melt-quenched amorphous Ge15As23Te28Se34 (at.%)
functional: ML-r2SCAN+rVV10
remark: a learned potential made the glass
formation energy: 0.0 eV/atom

melt-quenched amorphous Zr0.58Si0.35Hf0.07O1.85N0.1
functional: ML-r2SCAN+rVV10
remark: a learned potential made the glass
formation energy: -3.3 eV/atom

amorphous Si74Zr26 oxide
functional: ML-r2SCAN+rVV10
remark: a learned potential made the glass
formation energy: -3.1 eV/atom

melt-quenched amorphous CaO–La2O3–BaO (89 mol% CaO, 4.7 mol% La2O3, 6.3 mol% BaO)
functional: ML-r2SCAN+rVV10
remark: a learned potential made the glass
formation energy: -3.0 eV/atom

melt-quenched amorphous TiO2–Y2O3–La2O3 (66.7 mol% TiO2, 21.3 mol% Y2O3, 12 mol% La2O3)
functional: ML-r2SCAN+rVV10
remark: a learned potential made the glass
formation energy: -3.6 eV/atom

amorphous Hf55Mo45 oxide
functional: ML-r2SCAN+rVV10
remark: a learned potential made the glass
formation energy: -3.0 eV/atom

melt-quenched amorphous Sb33Te56Se11 (at.%)
functional: ML-r2SCAN+rVV10
remark: a learned potential made the glass
formation energy: 0.0 eV/atom

amorphous Ta48Ti45Al7 oxide
functional: ML-r2SCAN+rVV10
remark: a learned potential made the glass
formation energy: -3.1 eV/atom